Al₂Se₃ (aluminum selenide) [Cc, no. 9], (010) surface by ML-r²SCAN+rVV10 -> E_vac − E_VBM 6.00 eV
MgSc4Hf(PO4)6 [C2], neutral O vacancy, O-rich by ML-r2SCAN -> ΔEf 4.64 eV
Ba₃Bi₂Ge₃O₁₂ [Ia3̄d, no. 230] by ML-HSE06 -> estimated E_gap 3.59 eV
amorphous As₆₂Ga₇S₂₄Se₇ by an ML model of a learned potential -> density 4.05 g/cm^3
Al₀.₈₇₅Ga₀.₁₂₅As₀.₉₃₇₅Sb₀.₀₆₂₅/GaSb₀.₂₅P₀.₇₅ on GaAs(001) by ML-HSE06 + spin-orbit coupling (remark: this method failed a lab check) -> valence band offset Ev(first layer) − Ev(second layer) -0.44 eV
β-Ga2O3/β-Al1.5Ga0.5O3 on β-Ga2O3(−201) by an ML model of a dielectric-dependent hybrid + spin-orbit coupling (remark: this method failed a lab check) -> conduction band offset Ec(second layer) − Ec(first layer) 1.21 eV
Y₃Al₃₇Sb₁₄N₂₆ [I4/m, no. 87], N_Al center by ML-HSE06 (remark: further charges may be stable) -> transition level ε(+/0) measured from the VBM 0.44 eV
amorphous B₃₃Co₃₁Fe₃₁Ta₅ by ML-r2SCAN (remark: a learned potential made the glass; the modulus is about 15% above a fully relaxed glass's) -> Young's modulus E 212 GPa
bilayer PbO by ML-r²SCAN+rVV10 (remark: this method failed a lab check) -> energy per unit area required to separate the layers 0.352 J m-2
Ba(110)/rhombohedral trifluoride-type AlF₃(101̄0) interface by ML-r²SCAN+rVV10 with HSE06 band edges -> Schottky barrier to the conduction band 1.97 eV
Zr2Rh4Ir2Ge [I4/mmm] by ML-r2SCAN -> ωp 4.08 eV
ML h-BN in contact with Ag(111) by ML-r²SCAN+rVV10 -> rigid work of separation 0.41 J m-2
CaZrO₃ (calcium zirconate) [P1̄, no. 2] by ML-HSE06 -> estimated E_gap 5.71 eV
CaHgCl₄ [I4₁/a, no. 88], (001) surface by ML-r2SCAN -> E_vac − E_VBM 8.02 eV
PbHfO3/LaSc0.75Y0.25O3 on Sr0.5Pb0.5Hf0.75Sn0.25O3(001) by an ML model of a dielectric-dependent hybrid + spin-orbit coupling (remark: this method failed a lab check) -> valence band offset Ev(first layer) − Ev(second layer) 0.77 eV
CrO₃ (chromium trioxide) [C2/c, no. 15], Crᵢ center by ML-r²SCAN with HSE06 band edges (remark: further charges may be stable) -> transition level ε(0/-) measured from the VBM 2.92 eV